Machine-learning estimates for known or invented materials (not simulated directly)

Tl2LaUTe4 (P2/m) / ML-r2SCAN+rVV10 / estimated band gap with SOC 0.24 eV